Estimated by a model fitted to DFT

ML-estimated r2SCAN+rVV10 run on C49 zirconium disilicide (001) on an orthorhombic Sr3As4(010) substrate (remark: this method failed a lab check: work of separation) finished: work of interfacial separation = 1.19 J m-2
ML-estimated r2SCAN+rVV10 run on A15 Nb3Au(111) on a cubic sodium selenide (111) substrate (remark: this method failed a lab check: work of separation) finished: work of interfacial separation = 0.97 J m-2
ML-estimated r2SCAN+rVV10 run on C15 HfMo2(100) on an orthorhombic lanthanum ferrite (100) substrate (remark: this method failed a lab check: work of separation) finished: work of interfacial separation = 2.63 J m-2
ML-estimated r2SCAN+rVV10 run on fcc cobalt(100) on a tetragonal FeNi(001) substrate finished: work of interfacial separation = 6.64 J m-2
ML-estimated r2SCAN+rVV10 run on orthorhombic rhodium(III) oxide (010) on a γ-Sr2GeSe4(010) substrate finished: work of interfacial separation = 1.12 J m-2
ML-estimated r2SCAN+rVV10 run on hexagonal tungsten carbide (10-11) on a cubic actinium dihydride (111) substrate finished: work of interfacial separation = 2.64 J m-2
ML-estimated r2SCAN+rVV10 run on fcc gold(111) on a tetragonal tantalum arsenide (101) substrate finished: work of interfacial separation = 2.51 J m-2
ML-estimated r2SCAN+rVV10 run on lead(001)/tantalum carbide (110) interface (remark: this method has passed no lab check, and failed one on pairs that react) finished: work of separation (WoS) = 2.09 J m-2
ML-estimated r2SCAN+rVV10 run on cubic cobalt aluminide (111) on a trigonal Co2AlSi2(01-11) substrate finished: work of interfacial separation = 4.1 J m-2
ML-estimated r2SCAN+rVV10 run on cubic Sc3InN(111) on a hexagonal indium nitride (11-20) substrate (remark: this method failed a lab check: work of separation) finished: work of interfacial separation = 3.31 J m-2
ML-estimated r2SCAN+rVV10 run on Fm-3m Cu(100) on P42/mnm FeGa3(001) (remark: this method failed a lab check: work of separation) finished: work of interfacial separation = 2.73 J m-2
ML-estimated r2SCAN+rVV10 run on cubic cobalt disilicide (111) on an orthorhombic thallium fluoride (100) substrate (remark: this method failed a lab check: work of separation) finished: work of interfacial separation = 0.55 J m-2